Estimates, from a fitted model

Columns: ML-estimated Debye θ [kelvins]; ML-estimated thermal conductivity [W/m·K]; ML-estimated formation enthalpy [eV/atom]
Pt5Al2La: 268 23 -0.99
Ru2SnTi: 444 10 -0.65
TmGe3Tc: 292 6.7 -0.54
Ni2LaBr2Ge: 223 7.7 -1.09
YbCo5: 324 28 -0.11
Na2GeSe3: 189 1.0 -0.88
Hf0.1Ta0.9: 246 32 -0.04
KLa2Te3.9S0.1: 159 1.4 -1.61
NiCd2Sr: 204 32 -0.23
Nb2.66Rh2.5Pt2.5B2: 307 8 -0.59
Sr0.05Ce2.95Au13B2: 166 15 -0.41
SrBe1.8Zn0.2N2: 548 4.2 -1.10
VSiRu: 411 5.7 -0.59
Lu0.8Sc0.2MnSi: 358 3.3 -0.64
Nb3Sn7: 252 5.3 -0.20
CuV5Se8: 276 2.4 -0.83
Nb3Ta3Hf3NaO11: 418 4.3 -2.73
Ba0.92Ni4Sb7.86Sn4.14: 263 15 -0.31
ErAl7Pt3: 355 21 -0.85
CdBi: 119 10 0.01
RbSe3Bi2 (space group Cmcm): 161 0.63 -0.61
MnGeW2: 351 14 -0.03
CaAs2Pd: 283 12 -0.80
BaZrSe3: 223 0.79 -1.89
Ga2Pd2Hf: 244 14 -0.75
RuScSb: 326 14 -0.82
La(CuC)2: 348 18 -0.09
NdNiPO (space group P4/nmm): 315 5.3 -2.08
Sn2Mo: 307 6.6 -0.05
Ti0.3Ni0.7: 436 22 -0.38
Sc0.96Tm0.04: 331 14 -0.14
Sr2CaCuRh2F14: 330 1.3 -2.90